Task: estimate the ML-r2SCAN result for Ba3BeO3(O2) (space group Pmma).
Answer: electron effective mass m* 1.2 m_e

Task: estimate the ML model of the study of a defect (r2SCAN+rVV10, against HSE06's band edges, with one trapped carrier's self-interaction removed) result for an arsenic substitutional on silicon in Ba3SiS5 (space group #62) (remark: further charges may be stable).
Answer: defect formation energy E_f (E_F at midgap, most favorable chemical potentials) 0.6 eV

Task: estimate the ML-r2SCAN result for MgNiCaC (space group #129).
Answer: predicted VBM–CBM gap 0.0 eV

Task: estimate the ML-r2SCAN result for amorphous Si30B28Mg28Al14 oxide (remark: a learned potential made the glass).
Answer: static relative permittivity 5.9

Task: estimate the ML-r2SCAN result for Zr2TeO12P2 (space group #60) (remark: without LO-TO splitting).
Answer: highest Γ-point phonon frequency 1207 cm-1

Q: What does ML-r2SCAN+rVV10 give for Cs2H2OCl2 (space group #9)?
A: The electron effective mass m* is 0.4 m_e.

Q: What does ML-r2SCAN+rVV10 give for Cs4SiTe4 (space group #137) (300 K)?
A: The isotopically pure κ_ph is 0.4 W/mK.

Q: What does ML-r2SCAN give for a dilute Mn impurity in beta-Co?
A: The solution energy E_sol (elemental solute reference) is 0.1 eV.